# Values estimated by a neural network for real and hypothetical materials

When rhombohedral MgTiN₂ in R32 is calculated with ML-DFT-r2SCAN, the formation energy is -1.51 eV/atom. We ran ML-DFT-r2SCAN on triclinic Mg₂ZnGa₁₂Ag₃ in P1 and found that its formation energy is 0.04 eV/atom. When tetragonal Y₂BiO₂ in I4/mmm is calculated with ML-DFT-r2SCAN, the formation energy is -2.93 eV/atom. We ran ML-DFT-r2SCAN on cubic BaSrSmSbO₆ in F-43m and found that its formation energy is -2.87 eV/atom. When NaReGeO6 in P21/c is calculated with ML-DFT-r2SCAN, the formation energy is -1.85 eV/atom. When monoclinic CoRh₂Se₆ in C2/m is calculated with ML-DFT-r2SCAN, the formation energy is -0.43 eV/atom. We ran ML-DFT-r2SCAN on Nd4Mg3Fe9PdAu3 in P1 and found that its formation energy is -0.19 eV/atom. We ran ML-DFT-r2SCAN on La10Ga8Pd3Rh4 in C2/m and found that its formation energy is -0.81 eV/atom. We ran ML-r²SCAN+rVV10 on RbAgBeTe2 in I-4m2 and found that its formation energy is -0.60 eV/atom. We ran ML-DFT-r2SCAN on hexagonal TiNb₁₄InMoPt₇ in P6₃mc and found that its formation energy is -0.47 eV/atom. We ran ML-HSEsol on monoclinic Ca₅Mg₂VBr₁₆ in Cm and found that its formation energy is -1.99 eV/atom. When triclinic MgAlFeB₂Ru₄ in P1 is calculated with ML-DFT-r2SCAN, the formation energy is -0.33 eV/atom.